monoclinic ZnH$_{2}$V$_{2}$O$_{7}$ in C2/c was studied in ML-r²SCAN, where its hole effective mass m$_{h}$* equals 4.4 mₑ.
tetragonal CsBiSe$_{4}$ in P4$_{1}$2$_{1}$2 was studied in ML-r²SCAN+rVV10, where its hole effective mass m$_{h}$* equals 2.20 mₑ.
monoclinic Ba$_{2}$Ag$_{2}$SeTe$_{2}$ in C2/m was studied in ML-r²SCAN+rVV10, where its hole effective mass m$_{h}$* equals 0.64 mₑ.
orthorhombic YBe$_{6}$Si$_{2}$N$_{7}$ in Ima2 was studied in ML-r²SCAN, where its hole effective mass m$_{h}$* equals 1.04 mₑ.
triclinic BaZnPPdO3F7 in P-1 was studied in ML-r²SCAN, where its hole effective mass m$_{h}$* equals 8.3 mₑ.
Within ML-r²SCAN+rVV10, orthorhombic sulfuryl fluoride in Cmcm is found to have a hole effective mass m$_{h}$* of 5.6 mₑ.
Within ML-r²SCAN, trigonal SrNbAsO$_{6}$ in P312 is found to have a hole effective mass m$_{h}$* of 4.7 mₑ.
trigonal LaInTeO$_{6}$ in P312 was studied in ML-r²SCAN, where its hole effective mass m$_{h}$* equals 5.0 mₑ.
AgBeAl2GeAs3S2 in C222 (carriers: holes) was studied in ML-HSE06 with spin-orbit coupling where it matters, averaged at 300 K, over all directions, where its ⟨m$_{h}$*⟩ (HSE06) equals 0.54 mₑ.
Within ML-r²SCAN+U, CaCoSi4O10 in Ccce is found to have a hole effective mass m$_{h}$* of 20.6 mₑ.
Within ML-r²SCAN+rVV10, triclinic C$_{5}$H$_{6}$N$_{2}$O$_{2}$S in P$\bar{1}$ is found to have a hole effective mass m$_{h}$* of 6.4 mₑ.
triclinic LiLa(SeS$_{4}$)$_{2}$ in P$\bar{1}$ was studied in ML-r²SCAN, where its hole effective mass m$_{h}$* equals 1.51 mₑ.
monoclinic K$_{2}$Rb$_{2}$BaGa$_{2}$Se$_{14}$ in C2 was studied in ML-r²SCAN+rVV10, where its hole effective mass m$_{h}$* equals 2.97 mₑ.
Within ML-r²SCAN+rVV10, monoclinic B$_{5}$AsN$_{4}$ in P2$_{1}$/c is found to have a hole effective mass m$_{h}$* of 0.59 mₑ.
Rb2SnSeTe2 in C2/m was studied in ML-r²SCAN+rVV10, where its hole effective mass m$_{h}$* equals 1.31 mₑ.
triclinic Li$_{6}$Zr$_{3}$Zn$_{3}$Fe$_{2}$F$_{30}$ in P$\bar{1}$ was studied in ML-r²SCAN+U, where its hole effective mass m$_{h}$* equals 14.1 mₑ.